# Values estimated by a neural network for known or invented materials

Q: What does ML-HSE06 give for Li2BaTiSe4 (space group I-42m)?
A: The estimated VBM–CBM gap is 2.43 eV.

Task: estimate the ML-HSE06 result for Zn2Al10Be3Li5Sb15 (space group P6_3).
Answer: estimated VBM–CBM gap 1.35 eV